This document contains no calculations or measurements, only machine-learned estimates of what each named method would give. Some random noise has been added.

For an interstitial Hf atom at the interface that Si(001) forms with amorphous Al0.6Si0.4O1.7 (remark: an idealized interface; a learned potential made the glass), ML-predicted r2SCAN gives the segregation energy per dopant atom as -0.14 eV.
Applied to the interface between CuPd(110) and delafossite-type PtCoO2(11-20) containing S at 11.3 atoms per nm² (remark: not checked against measurements), ML-predicted r2SCAN gives the relaxed film-substrate work of separation as 1.4 J/m2.
The value we adopt for the ML-predicted HSE06 binding energy (separated minus paired, all defects neutral) of the Ta_Si substitutional defect paired with Re substituting for Si at nearest-neighbour distance in SiGe (F-43m) is 2.0 eV.
[ML-predicted r2SCAN] The dopant segregation energy for a substitutional Mg atom sitting between the Ni2Ge (Co2Si type) film and the Si(110) surface (remark: an idealized interface) is -3.1 eV.
Estimated pair binding energy for a complex of Sn substituting for Ge and interstitial Hf at nearest-neighbour separation in Ge (remark: all defects neutral) (ML-predicted HSE06): 0.6 eV.
We report the ML-predicted r2SCAN interfacial work of separation for an interface holding 7.3 Cl atoms per square nanometre between Os(0001) and delafossite-type PdCoO2(01-12) (remark: not checked against measurements) as about 0.1 J/m2.
The value we adopt for the ML-predicted r2SCAN+rVV10 work of separation (relaxed, with the impurity staying on whichever surface gives the lower energy) of Sn(100) on matlockite-type LaOBr(001) with a sheet density of 1.1e15 B atoms per cm² where the two meet (remark: this method failed a lab check: a work of adhesion's change between two substrates) is 0.4 J/m2.
